# Learned estimates of DFT results

Q: What does ML-DFT-r2SCAN give for GdCuIn3 (I4mm, tetragonal)?
A: The bulk modulus is 71 GPa.

Q: What does ML-DFT-r2SCAN give for Sr2CoTaO6 (P6_3/mmc, hexagonal)?
A: The bulk modulus is 179 GPa.

Q: What does ML-DFT-r2SCAN give for Y2Zn7N10 (P-1, triclinic)?
A: The bulk modulus is 120 GPa.

Q: What does ML-DFT-r2SCAN give for Ti2Zn5 (R-3m, rhombohedral)?
A: The bulk modulus is 109 GPa.

Q: What does ML-DFT-r2SCAN give for Hg6SO6F6 (Pm)?
A: The bulk modulus is 59 GPa.

Q: What does ML-r2SCAN+rVV10 give for Zr2Si (I4/mcm, tetragonal)?
A: The bulk modulus is 135 GPa.

Task: estimate the ML-r2SCAN+rVV10 result for BeGa4As4S (R3m).
Answer: bulk modulus 77 GPa

Task: estimate the ML-DFT-r2SCAN result for C20H18N4O4 (Fmmm, orthorhombic).
Answer: bulk modulus 15.3 GPa

Task: estimate the ML-r2SCAN+rVV10 result for ZnSnN2 (Fd-3m, cubic).
Answer: bulk modulus 204 GPa

Task: estimate the ML-DFT-r2SCAN result for Nd2ThPt2 (C2/m, monoclinic).
Answer: bulk modulus 75 GPa

Q: What does ML-r2SCAN+U give for SrBiCoO4 (R3c, rhombohedral)?
A: The bulk modulus is 76 GPa.

Task: estimate the ML-DFT-r2SCAN result for LiPd2Ga (P-3m1, trigonal).
Answer: bulk modulus 115 GPa